Machine-learning estimates, not calculations

Formula & Method & Remark & Ideal work of separation [J/m^2] \\
\hline
hexagonal WN (0001)/B2 ErMg (110) & ML-predicted r2SCAN+rVV10 & - & 4.88 \\
monoclinic ZrSe₃ (001)/orthorhombic NdGaO₃ (110) & ML-predicted r2SCAN+rVV10 & - & 0.44 \\
tetragonal Ba₂CaWO₆ (101)/orthorhombic LaYO₃ (110) & ML-predicted r2SCAN+rVV10 & - & 2.08 \\
orthorhombic SrCaSi (100)/trigonal SrMg₂Sb₂ (10-11) & ML-predicted r2SCAN+rVV10 & - & 0.98 \\
orthorhombic Pt₃Ge₂ (101)/hexagonal CdSe (11-20) & ML-predicted r2SCAN+rVV10 & this method failed a lab check: work of separation & 0.94 \\
LaScO₃ (010) (orthorhombic perovskite structure)/CuAu (101) interface & ML-predicted r2SCAN+rVV10 & this method failed a lab check: a work of adhesion's change between two substrates & 1.17 \\
rhombohedral MoS₂ (0001)/tetragonal AlGaAs₂ (112) [zincblende (110)] & ML-predicted r2SCAN+rVV10 & - & 0.25 \\
hexagonal Ru (10-11)/orthorhombic CsS (011) & ML-predicted r2SCAN+rVV10 & this method failed a lab check: work of separation & 1.62 \\
cubic ScPt₃ (110)/orthorhombic Sb₂S₃ (100) & ML-predicted r2SCAN+rVV10 & this method failed a lab check: work of separation & 1.8 \\
fcc Pd (110)/CsCl-type ThTe (110) & ML-predicted r2SCAN+rVV10 & - & 4.38 \\
cubic LaCd (100)/tetragonal ZrS (001) & ML-predicted r2SCAN+rVV10 & - & 1.39 \\
NbO (110) (niobium monoxide structure)/Pb (111) interface & ML-predicted r2SCAN+rVV10 & this method has passed no lab check, and failed one on pairs that react & 1.84 \\
hexagonal TiSe (10-10)/ZrSi2-type HfGe₂ (010) & ML-predicted r2SCAN+rVV10 & - & 1.58 \\
α-Ga (111)/orthorhombic YCuS₂ (001) & ML-predicted r2SCAN+rVV10 & this method failed a lab check: work of separation & 0.66 \\
fcc Pd (111)/cubic Xe (100) & ML-predicted r2SCAN+rVV10 & this method failed a lab check: work of separation & 0.29 \\
cubic Fe₄N (111)/grossite CaAl₄O₇ (100) & ML-predicted r2SCAN+rVV10 & this method failed a lab check: work of separation & 1.52 \\
tetragonal Sr₂Nb₅O₉ (001)/cubic LuS (100) & ML-predicted r2SCAN+rVV10 & - & 1.68 \\
Cmcm FeAl6(001) on P4/mmm NbRu(101) & ML-predicted r2SCAN+rVV10 & - & 3.73 \\
hexagonal MoS₂ (0001)/hexagonal GaS (0001) & ML-predicted r2SCAN+rVV10 & - & 0.29 \\
Cmce Ga(100) on P-3m1 BaMg2P2(0001) & ML-predicted r2SCAN+rVV10 & this method failed a lab check: work of separation & 1.08 \\
cubic LaRu₂ (111)/orthorhombic Cr₃C₂ (001) & ML-predicted r2SCAN+rVV10 & - & 3.04 \\
P21/m Ta2Se3(10-1) on P63/mmc Ti(10-11) & ML-predicted r2SCAN+rVV10 & - & 2.46 \\
L10 MnPt (101)/L10 NbIr (101) & ML-predicted r2SCAN+rVV10 & - & 4.44 \\
cubic DyH₂ (110)/zircon-type HfSiO₄ (101) & ML-predicted r2SCAN+rVV10 & this method failed a lab check: work of separation & 1.91 \\
cubic GaAs (110)/ilmenite-type CaSnO₃ (01-12) & ML-predicted r2SCAN+rVV10 & - & 1.05 \\
cubic MgAu (110)/tetragonal W₂B (001) & ML-predicted r2SCAN+rVV10 & - & 3.29 \\
Chevrel-phase Mo₃Te₄ (01-12)/rhombohedral GeTe (11-20) & ML-predicted r2SCAN+rVV10 & this method failed a lab check: work of separation & 0.51 \\